README: all listed values are machine-learned estimates of what the stated method would give and should not be cited as calculations or measurements. Some random noise has been added.

With ML-estimated r2SCAN, the minimum segregation energy (interface minus semiconductor interior, at the most favourable site) for Zn on a host lattice site at the plane of contact between NbB and Ge(111) (remark: an idealized interface) is about -0.7 eV.
[ML-estimated r2SCAN] The interfacial dopant segregation energy for the B_Si substitutional defect at the interface between Er3Si5 and Si(110) (remark: an idealized interface) is -0.1 eV.
At the ML-estimated r2SCAN level, the segregation energy per dopant atom for Hf at an interstitial site where Ni2B (relaxed from COD 1511265) meets Si(100) (remark: an idealized interface) is -1.7 eV.
The table lists the ML-estimated r2SCAN dopant segregation energy (best interface site relative to the semiconductor interior, negative if the interface is preferred) for an interstitial Au atom in the interfacial region of Cr3Ga/Si(100) (remark: an idealized interface) as about -2.8 eV.
In ML-estimated r2SCAN, the segregation energy (final minus initial energy as the dopant leaves the semiconductor interior for the best interface site) associated with a single S atom replacing Si at the Gd3Si5/SiGe(100) interface (remark: an idealized interface) is -5.0 eV.
The best-site segregation energy for the YGa6 (relaxed from COD 1523759)/Si(111) interface with Se at a site normally held by Si (remark: an idealized interface), according to ML-estimated r2SCAN, is -1.9 eV.
With ML-estimated r2SCAN, the dopant segregation energy for the Hf_i defect at the ScNiSi/Si(100) interface (remark: an idealized interface) is -1.6 eV.
Question: For an interface between NbO and Si(111) containing one Al atom in an interstitial position (remark: an idealized interface), what is the bulk-to-interface transfer energy (dopant energy at the best interface site minus that in the semiconductor) in ML-estimated r2SCAN? Answer: about -2.8 eV.
If you need the segregation energy (dopant energy at the best interface site minus that inside the semiconductor) for one P atom in place of a host Si atom at the interface that SiGe(100) forms with Mg (remark: an idealized interface), ML-estimated r2SCAN gives about -3.2 eV.
For In on a host lattice site located at the SiGe(110)/Ru2Si boundary (remark: an idealized interface), the solute segregation energy (energy with the dopant at its preferred interface site less that with it in the semiconductor) at the ML-estimated r2SCAN level of theory is -1.4 eV.
ML-estimated r2SCAN interfacial segregation energy (energy at the preferred interface site, taking the semiconductor interior as zero) for Be substituting for Si at the buried interface of Y-covered Si(100) (remark: an idealized interface): about -2.0 eV.
ML-estimated r2SCAN bulk-to-interface transfer energy (dopant energy at the best interface site minus that in the semiconductor) for an interstitial Cl atom in the interfacial region of Sb/Ge(110) (remark: an idealized interface): about -3.36 eV.
At the ML-estimated r2SCAN level, the dopant segregation energy (positive if the dopant prefers the semiconductor interior to every interface site) for Mg occupying one Ge site at the interface of TiSi2 on Ge(100) (remark: an idealized interface) is -1.85 eV.
Property: interfacial segregation energy (energy at the preferred interface site, taking the semiconductor interior as zero); system: an interface between LaIr2 and Ge(100) containing the B-on-Ge substitution (remark: an idealized interface); ML-estimated r2SCAN value: about -0.9 eV.
For the W/Si(110) interface with an interstitial Mn atom (remark: an idealized interface), the segregation energy (minimum dopant energy over interface sites minus its energy within the semiconductor) expected from ML-estimated r2SCAN is -2.2 eV.
